Estimated by a model fitted to DFT

According to surrogate r2SCAN+rVV10, tetragonal Mo5Si3 (110) on hexagonal NbAu2 (10-10) has a work of separation of 4.42 J m⁻².

According to surrogate r2SCAN+rVV10, cubic YH2 (111) on monoclinic TaSb2 (10-1) has a work of separation of 1.53 J m⁻².

According to surrogate r2SCAN+rVV10, orthorhombic Pt2Ge3 (001) on hexagonal CoSn (10-10) has a work of separation of 2.48 J m⁻².

According to surrogate r2SCAN+rVV10, hexagonal Hf (0001) on monoclinic Pt3Si (11-1) has a work of separation of 5.39 J m⁻².

According to surrogate r2SCAN+rVV10, cubic HfN (100) on orthorhombic LaScO3 (001) (remark: this method failed a lab check: work of separation) has a work of separation of 2.26 J m⁻².

According to surrogate r2SCAN+rVV10, hexagonal Nb2GaC (10-10) on orthorhombic K2PtS2 (011) (remark: this method failed a lab check: work of separation) has a work of separation of 0.61 J m⁻².

According to surrogate r2SCAN+rVV10, cubic Th3P4 (110) on orthorhombic ThSe2 (101) has a work of separation of 1.27 J m⁻².

According to surrogate r2SCAN+rVV10, I41/amd YSi2(001) on P4/mmm K2PtCl4(111) (remark: this method failed a lab check: work of separation) has a work of separation of 0.38 J m⁻².

According to surrogate r2SCAN+rVV10, cubic RuAl (100) on rhombohedral UO2F2 (0001) (remark: this method failed a lab check: work of separation) has a work of separation of 1.39 J m⁻².

According to surrogate r2SCAN+rVV10, Fd-3m LuIr2(110) on Cc Cu2SnS3(010) (remark: this method failed a lab check: work of separation) has a work of separation of 2.96 J m⁻².

According to surrogate r2SCAN+rVV10, tetragonal CdZnTe2 (100) [zincblende (110)] on cubic InAs (100) has a work of separation of 0.72 J m⁻².

According to surrogate r2SCAN+rVV10, P6/mmm SrAg5(0001) on P4/mmm NbIr(101) has a work of separation of 2.74 J m⁻².